Neural-network predictions for possibly hypothetical materials (not first-principles results).

ML-HSE06 predicts that monoclinic TlCaPF6 (Cm) has an estimated bandgap energy of 5.1 eV. ML-HSE06 predicts that cubic BeWO4 (F-43m) has an estimated bandgap energy of 6.5 eV. ML-HSE06 gives monoclinic Cs3LaBr6 (C2) an estimated bandgap energy of 5.6 eV. ML-HSE06 predicts that orthorhombic SrTePb2Se (Amm2) has an estimated bandgap energy of 0.3 eV.